Approximate values: calculated results with some random noise added.

Entry for P-4m2 HgCdTe2(100) [zincblende (110)] on Fd-3m MgAl2O4(110): approximate r²SCAN+rVV10 with HSE06 band edges conduction offset (film less substrate) = about -3.6 eV.
The approximate dielectric-dependent hybrid + SOC prediction for the hole barrier from the first layer into the second of a β-In0.5Al1.5O3/β-Al0.75In0.5Ga0.75O3 heterostructure, pseudomorphic on β-Al0.75In0.5Ga0.75O3(010) (remark: this method failed a lab check: barrier for holes) is about -0.12 eV.
For K migration by the interstitial mechanism in SnO (P4/nmm, tetragonal, charge +1), the upper bound on the migration barrier (in all three dimensions) at the approximate r2SCAN level of theory is about 1.79 eV.
Our approximate r2SCAN estimate of the migration barrier (along [0 0 1]) for the tantalum–vacancy pair moving on the titanium sublattice in rutile TiO2 (q = -3) is about 2.1 eV.
For a system consisting of N on O's site next to a vacancy of Al in rhombohedral LaAlO3 (R-3c) (remark: N_O–v_Al(+5) may not be converged; the host may rearrange around v_Al(+2); a lower state of v_Al(+2) may be missing), the approximate HSE06 binding energy (positive if they attract) (N_O(+3) + v_Al(+2) → N_O–v_Al(+5)) is about 7.35 eV.
For a system consisting of hexagonal Nd (0001)/orthorhombic AlTaO4 (010) (remark: this method failed a lab check: a barrier's change between two metals on one substrate; 4f levels left out), the approximate r²SCAN+rVV10 with HSE06 band edges hole barrier is 4.41 eV.
Turning to hydrogen in an interstitial position complexed with a hafnium vacancy in monoclinic HfZrO4 (hafnium zirconium oxide) (Pc, an ordered alloy), the approximate r2SCAN metastable transition level above valence band (-2/-3) amounts to about 0.89 eV.
Note that the approximate r2SCAN unrelaxed work of separation for ZrO2 with a crystalline Zr overlayer, with 4.5 O/nm² at the interface (remark: a learned potential made the glass) is about 4.12 J/m².
Result for a (10-12) grain boundary in Ru with O in hole 3, approximate r2SCAN level, segregation energy per defect: -0.85 eV.
With the approximate HSE06 functional, the metastable transition level below conduction band (0/-1) for a scandium atom occupying a hafnium lattice site complexed with a scandium atom occupying a hafnium lattice site in monoclinic HfO2 works out to about 4.33 eV.
[approximate HSE06] The binding energy (positive if they attract) (between neutral defects) for P on Si's site next to Ti on Si's site in beta-Si3N4 (P63/m) is 2.6 eV.
Evaluating the solute-vacancy binding energy (positive if they attract) for the rhenium–vacancy pair moving on the copper sublattice in fcc Cu (remark: The lowest form has the vacancy as far from the guest as the definition allows, so they may repel, and be kept together only by the definition) with approximate r2SCAN gives about 0.00 eV.
For 1L-ZrSeS/1L-W0.75Mo0.25Se2 (remark: this method failed a lab check: barrier for holes), the hole barrier from the lower sheet into the upper at the approximate r²SCAN+rVV10 with HSE06 band edges level of theory is about 0.32 eV.
The value we adopt for the approximate r2SCAN activation energy of diffusion of the tin–vacancy pair moving on the niobium sublattice in bcc Nb is 2.8 eV.
